Properties predicted by machine learning for real and hypothetical materials (not calculations).

Within ML-r²SCAN+D3, glassy Sb₂₁As₁₃S₂₄Se₄₂ (remark: a learned potential made the glass) is found to have an E_form of -0.10 eV/atom.

orthorhombic intermetallic ThCu₅In (No. 62) was studied in ML-r2SCAN meta-GGA, where its formation energy from the elements equals -0.21 eV/atom.